| Crystal | Method | Remark | Electron barrier [eV] |
|---|---|---|---|
| P63/mmc Ta2AlC(0001) on Cmc21 Ag5AsO4(010) | ML-r2SCAN+rVV10 with HSE06 band edges | this method failed a lab check | 0.5 |
| P-3m1 Ta2C (0001)/Fm-3m Mg2Ge (111) | ML-r2SCAN+rVV10 with HSE06 band edges | this method failed a lab check | -0.2 |